Surrogate-model predictions

[ML-predicted r2SCAN+rVV10] Fd3̄m YPt₂(100) deposited on P6₃/mmc Re(101̄0): interfacial work of separation = 3.6 J/m2
[ML-predicted r2SCAN+rVV10] P4/mmm FePd(101) on P43212 Cu2S(102) (remark: this method failed a lab check: work of separation): interfacial work of separation = 1.6 J/m2
[ML-predicted r2SCAN+rVV10] Cmcm ZrSi(001) deposited on P3̄m1 Ag₂F(011̄1): interfacial work of separation = 2.3 J/m2
[ML-predicted r2SCAN+rVV10] Fm3̄m Au(100) deposited on C2/c Ta₆S(001): interfacial work of separation = 4.3 J/m2
[ML-predicted r2SCAN+rVV10] P6₃/mmc Ti₂GaN(0001) deposited on Fm3̄m BaF₂(111) (remark: this method failed a lab check: work of separation): interfacial work of separation = 1 J/m2
[ML-predicted r2SCAN+rVV10] Fd3̄m LaMg₂(100) deposited on I4₁/amd WB(112): interfacial work of separation = 2.9 J/m2
[ML-predicted r2SCAN+rVV10] Im3̄m Nb(110) deposited on F4̄3m InP(110) (remark: this method failed a lab check: work of separation): interfacial work of separation = 2.8 J/m2
[ML-predicted r2SCAN+rVV10] Fm3̄m HfN(100) deposited on Pnma MgB₄(101) (remark: this method failed a lab check: work of separation): interfacial work of separation = 2.2 J/m2
[ML-predicted r2SCAN+rVV10] P6/mmm TaB₂(101̄1) deposited on Fm3̄m Ir(111): interfacial work of separation = 4.1 J/m2
[ML-predicted r2SCAN+rVV10] R3̄m B₆As(0001) deposited on P2₁2₁2₁ ZnO₂H₂(001): interfacial work of separation = 2.6 J/m2
[ML-predicted r2SCAN+rVV10] P4/nmm SnO(001) deposited on Fd3̄m MgIn₂S₄(100): interfacial work of separation = 0.3 J/m2
[ML-predicted r2SCAN+rVV10] α-MoB-structured MoB(110)–CuAu(101) interface (remark: this method has passed no lab check, and failed one on pairs that react): interfacial work of separation = 2.8 J/m2
[ML-predicted r2SCAN+rVV10] P6₃/mmc AuSn(101̄1) deposited on Pm3̄m SrTl(110): interfacial work of separation = 1.7 J/m2
[ML-predicted r2SCAN+rVV10] P4/mmm NbIr(110) deposited on Cmce BaB₂Se₆(001) (remark: this method failed a lab check: work of separation): interfacial work of separation = 2.2 J/m2
[ML-predicted r2SCAN+rVV10] P2₁/c NdSe₂(102̄) deposited on Pm3̄m CsBr(110): interfacial work of separation = 0.4 J/m2
[ML-predicted r2SCAN+rVV10] Fm3̄m Pd(110) deposited on Pm3̄m Ca₃BiN(110) (remark: this method failed a lab check: work of separation): interfacial work of separation = 2.6 J/m2
[ML-predicted r2SCAN+rVV10] I4/m Ba₂CaWO₆(001) deposited on Pnnm OsP₂(101): interfacial work of separation = 1.6 J/m2
[ML-predicted r2SCAN+rVV10] Pm3̄m YPd₃(111) deposited on Cmcm ScSi(001): interfacial work of separation = 2.8 J/m2
[ML-predicted r2SCAN+rVV10] Al₂O₃(011̄2) (corundum type)–Zr(0001) interface (remark: this method failed a lab check: a work of adhesion's change between two substrates): interfacial work of separation = 2.1 J/m2
[ML-predicted r2SCAN+rVV10] Pnnm NiSb2(010) on Fm-3m Pt(100): interfacial work of separation = 2.9 J/m2
[ML-predicted r2SCAN+rVV10] P4/mbm Mo₃B₂(100) deposited on P4₂/mnm TiO₂(100) (remark: this method failed a lab check: work of separation): interfacial work of separation = 1.9 J/m2
[ML-predicted r2SCAN+rVV10] P4̄m2 Ga₂AsP(112) [zincblende (110)] deposited on Cmc2₁ Sr₂Nb₂O₇(010): interfacial work of separation = 0.9 J/m2
[ML-predicted r2SCAN+rVV10] P2₁/m ZrTe₃(001) deposited on Fddd TiGe₂(111): interfacial work of separation = 0.6 J/m2
[ML-predicted r2SCAN+rVV10] P-6m2 MoP(10-11) on Fm-3m LaS(100): interfacial work of separation = 2.4 J/m2